Surrogate-model predictions

[ML-estimated HSE06] monoclinic gallium oxide, defect pair of Cl substituting for O and Sc substituting for Ga: association energy for neutral defects (isolated defects minus complex) = -0.13 eV
[ML-estimated HSE06] 4H-silicon carbide, defect pair of Zn substituting for Si and a missing Si atom: association energy for neutral defects (isolated defects minus complex) = 0.94 eV
[ML-HSE06] polar orthorhombic hafnium oxide (space group Pca2_1), defect pair of Sn substituting for Hf and a Cr interstitial: association energy for (Sn_Hf-Cr_i)•• formed from Sn_Hf× + Cr_i•• (isolated defects minus complex) = 0.31 eV
[ML-r2SCAN] monoclinic zirconia (space group P2_1/c), interstitial I diffusion, q=+3: migration barrier = 2.22 eV
[estimated HSE06] wurtzite GaN (space group P63mc), In on Ga's site next to Te on N's site: association energy for (In_Ga-Te_N)• formed from In_Ga× + Te_N• (isolated defects minus complex) = -0.1 eV
[surrogate HSE06] theta-Al2O3 (space group C2/m), Li on Al's site next to interstitial Cr (remark: shallow levels aren't counted): E_CBM - E(1+/0) = 5.03 eV
[surrogate HSE06] diamond cubic Si (space group Fd-3m), Ge on Si's site next to a vacancy of Si (remark: shallow levels aren't counted): E(1-/2-) - E_VBM = 1.04 eV
[ML-predicted HSE06] alpha-quartz silica (space group P3_221), defect pair of a C interstitial and a Cu interstitial: association energy for neutral defects (isolated defects minus complex) = 3.89 eV